Estimates for ideal, clean interfaces

hexagonal Co(0001) covered by Fe3Al(110) by ML-estimated r²SCAN+rVV10 => work per unit area to separate the interface into two free surfaces 5.07 J/m^2
BaZrO3(100) covered by KBr(100) by ML-estimated r²SCAN+rVV10 => work per unit area to separate the interface into two free surfaces 0.44 J/m^2
ScVO4(101) covered by SnO2(100) by ML-estimated r²SCAN+rVV10 => work per unit area to separate the interface into two free surfaces 0.78 J/m^2
Fm-3m Cu(110) on Fm-3m ZrB12(111) by ML-estimated r²SCAN+rVV10 => work per unit area to separate the interface into two free surfaces 3.86 J/m^2
K(110) covered by Zr5Te4(110) by ML-estimated r²SCAN+rVV10 => work per unit area to separate the interface into two free surfaces 0.51 J/m^2
Mg2Si(110) covered by TmIn3(110) by ML-estimated r²SCAN+rVV10 (remark: this method failed a lab check: work of separation) => work per unit area to separate the interface into two free surfaces 1.7 J/m^2
Im-3m K(110) on I4/mmm Sr2ZnN2(110) by ML-estimated r²SCAN+rVV10 (remark: this method failed a lab check: work of separation) => work per unit area to separate the interface into two free surfaces 0.44 J/m^2
Si(110) covered by Cu2HgGeS4(110) by ML-estimated r²SCAN+rVV10 => work per unit area to separate the interface into two free surfaces 1.9 J/m^2
BaPbO3(110) covered by Ti2GaC(0001) by ML-estimated r²SCAN+rVV10 (remark: this method failed a lab check: work of separation) => work per unit area to separate the interface into two free surfaces 4.88 J/m^2
Pm-3m TmIn3(111) on P63/mmc Ru2B3(10-10) by ML-estimated r²SCAN+rVV10 => work per unit area to separate the interface into two free surfaces 2.87 J/m^2
AlAs(110) covered by Mg2NF(001) by ML-estimated r²SCAN+rVV10 => work per unit area to separate the interface into two free surfaces 0.72 J/m^2
SiO2(001) (P41212) covered by TiC(100) by ML-estimated r²SCAN+rVV10 (remark: this method failed a lab check: work of separation) => work per unit area to separate the interface into two free surfaces 1.88 J/m^2